Properties predicted by machine learning for known or invented materials:

ML-r2SCAN+rVV10 gives monolayer MoSSe (S side down) on RhTe2 a work of adhesion W_adh for rigid separation of 0.32 J m⁻².
ML-r2SCAN with hybrid band edges gives Nd₀.₆Ta₀.₄O₁.₁₆N₀.₅ in contact with GaN (remark: a learned potential made the glass; this method failed a lab check; 4f levels left out) an electron barrier height of 1.16 eV.
ML-DFT-r2SCAN predicts that Ti2Cr2Cu7Ge3 (I4/mmm) has an estimated electronic band gap of 0.00 eV.
ML-rev-vdW-DF2 predicts that Sc₂Se(1 1 2) surface (P4/nmm, no. 129) has an E_vac − EF of 3.32 eV.
ML-DFT-r2SCAN gives AlCuNiAu (Immm) an ωp of 6.43 eV.
ML-r2SCAN+rVV10 predicts that SnH2F4 (Cc) has an estimated electronic band gap of 4.92 eV.
ML-DFT-r2SCAN predicts that Va_Y⁰ in Y₂Co₃Ru (P6₃/mmc, no. 194) (in the yttrium-rich limit) has a defect formation energy of 2.18 eV.
ML-r2SCAN+rVV10 with HSE06 band edges gives the interface between TiAl (101) and LaScO₃ (001) (orthorhombic perovskite type) a Schottky barrier to the conduction band of 1.49 eV.
ML-r2SCAN+rVV10 with HSE06 band edges gives As_Cd in Al₂₅CdTe₁₀AsP₁₈ (P2₁, no. 4) (growth conditions most conducive to defect formation) (remark: further charges may be stable) a midgap formation energy of 1.71 eV.
ML-r2SCAN+rVV10 gives the interface between Re (0001) and IrSi (010) (MnP type) (remark: this method failed a lab check) a W_sep of 4.62 J m⁻².
an ML model of the study of adsorption in HSE06+D4 (starting from r2SCAN's structures) gives Zr₆PdSn₂(10-10) surface (P-62m, no. 189) a N adsorption energy (HSE06+D4) of -3.40 eV.
ML-DFT-r2SCAN predicts that Sr₃Mg₃GaNi₂Pd₃ (F-43m, no. 216) has an ωp of 3.71 eV.